These calculated values have been blurred a little, so none is exact

| crystal | symmetry | system | theory | remark | result |
|---|---|---|---|---|---|
| HfSiO4 | I41/amd | complex of F substituting for O and the P_Si substitutional defect at nearest-neighbour separation | approximate HSE06 | - | charge transition level (+2/0) below the conduction band minimum 3.7 eV |
| β-Ga2O3 | - | C_O substitution paired with indium at a gallium site | approximate HSE06 | the host may rearrange around C_O–In_Ga(+2) | transition level below conduction band (+2/0) 1.67 eV |
| diamond cubic Si | Fd-3m | nearest-neighbor pair of substitutional sulfur on the silicon sublattice and platinum in place of one silicon atom | approximate HSE06 | - | energy of the 0/-2 transition below the conduction band bottom 0.19 eV |
| wurtzite AlN | - | Ti atom occupying an Al site | approximate HSE06 | - | transition level below conduction band (0/-1) 0.56 eV |